Crystal & Method & Remark & Result \\
\hline
tetragonal GeO2(110) on top of cubic NdSb(100) & ML-r2SCAN+rVV10 & this method failed a lab check & work of separation 1.14 J/m² \\
Na(110)/fluorite-type CdF2(110) & ML-r2SCAN+rVV10 with HSE06 band edges & - & electron barrier -0.22 eV \\